1. cubic intermetallic Hf3TaOs2Ca [Fd-3m, No. 227]: ML-r2SCAN formation energy from the elements -0.28 eV atom⁻¹
2. RbCa2AgSF12 [P63/mmc]: ML-r2SCAN formation energy from the elements -2.80 eV atom⁻¹
3. Mg2Mo3O8 [Cm]: ML-r2SCAN formation energy from the elements -2.33 eV atom⁻¹
4. monoclinic BeTi5B6 (beryllium titanium boride) [C2/m, No. 12]: ML-r2SCAN formation energy from the elements -0.87 eV atom⁻¹